Approximate values: calculated results with some random noise added.

Approximate HSE puts the pairing energy for neutral defects (positive means attraction) for the tin–zirconium complex (Sn_Ga–Zr_Ga) in monoclinic gallium(III) oxide at about 0.0 eV.
The approximate r²SCAN+rVV10 with HSE06 band edges functional places the valence-band offset (bottom layer minus the top layer) for monolayer PtSe2 stacked on monolayer WS2 (remark: this method failed a lab check: barrier for holes) at 0.16 eV.
Note on the gallium–carbon complex (Ga_Si–C_i) in 4H-silicon carbide: pairing energy for neutral defects (positive means attraction) with approximate HSE is about 2.19 eV.
For the phosphorus–vacancy complex (P_Te–v_Cd) in zinc-blende cadmium telluride (No. 216) (remark: the host may rearrange around P_Te–v_Cd(0); the host may rearrange around P_Te–v_Cd(-1); P_Te–v_Cd can rearrange into a lower defect), we find the approximate HSE metastable transition level ε(0/−) measured down from the CBM to be about 1.23 eV.
The table lists the approximate r²SCAN+rVV10 with HSE06 band edges valence-band offset (film minus the substrate) for P-1 In4Sn3O12(001) with an Imm2 SrSi6N8(010) overlayer as about 1.53 eV.
For the AlP0.1875As0.8125–Ge heterointerface on a (110) GaAs substrate, the valence-band offset (first layer minus the second layer) at the approximate HSE06 + SOC level of theory is -1.48 eV.
Applied to gallium-vacancy-assisted migration of gallium-site calcium in β-gallium(III) oxide (No. 12, 4- charge state) (remark: The guest and the vacancy have formal charges of one sign, so they may repel, and be kept together only by the definition; In r2SCAN a form with the empty site further from the guest, or the host further rearranged, lies up to 0.5 eV below the lowest compact form; The r2SCAN search in 90 sites also met a path whose top is at only about 1.8 eV), approximate r²SCAN gives the upper bound on the 3D migration barrier as about 2.97 eV.
Approximate r²SCAN+rVV10 with HSE06 band edges puts the n-SBH for Fe(110) on a baddeleyite-type HfO2(001) substrate at 1.54 eV.
Note that the approximate r²SCAN metastable transition level ε(−/2−) measured from the VBM for the nitrogen–nitrogen complex (N_O–N_O) in hexagonal lanthana (remark: a level of N_O–N_O may be missing) is about 1.52 eV.
Density functional theory with approximate r²SCAN (Ansatz, on a learned potential's structure, mesh ang: 24, spin orbit: True) puts the segregation energy normalized by the number of defects for a Σ3(112) grain boundary in W with C in hole 1, in a 2-fold cell at about -1.83 eV.
Going by approximate HSE, the (0 0 1) in-plane migration barrier for interstitial chlorine diffusion in bulk 2H-tungsten disulfide (No. 194, 1- charge state) (remark: r2SCAN's barrier changed by -0.32 eV from the smaller supercell to the larger, so it may not be converged in the cell's size) should be 0.86 eV.
Method: approximate PBE0; property: pairing energy for N_O (q = +4) + Sr_Hf (q = 0) ⇌ (N_O-Sr_Hf) (q = +4) (positive means attraction); structure: the nitrogen–strontium complex (N_O–Sr_Hf) in monoclinic hafnia (No. 14) (remark: the host may rearrange around N_O–Sr_Hf(+4); N_O–Sr_Hf(+4) may not be converged; the host may rearrange around Sr_Hf(0)); value: about 1.87 eV.
Modelling HfO2 covered by crystalline W3Ta (remark: a learned potential made the glass) with approximate r²SCAN, one finds that the work of separation with slabs frozen at the interface geometry is 3.28 J/m2.
Within approximate HSE, the pairing energy for EF at midgap (positive means attraction) for the silicon–hydrogen complex (Si_C–H_i) in 4H-silicon carbide comes to 0.5 eV.
Within approximate r²SCAN+rVV10 with HSE06 band edges, the n-SBH for P4/nmm ZrSiSe(001) on a Fd-3m ZnGa2O4(100) substrate (remark: this method failed a lab check: a barrier's change between two metals on one substrate) comes to 0.0 eV.
When interstitial copper diffusion in ordered ferroelectric HZO (No. 7, 2+ charge state, unpaired electrons: 1) is treated with approximate r²SCAN, the upper bound on the 3D migration barrier is 3.54 eV.
The approximate HSE number for the pairing energy for neutral defects (positive means attraction) of the antimony–fluorine complex (Sb_Si–F_i) in diamond cubic silicon is 1.62 eV.
Approximate r²SCAN+rVV10 with HSE06 band edges puts the conduction-band offset (film minus the substrate) for P-1 Te3SeO8(001) on P4/nmm LaOF(100) at about -1.64 eV.
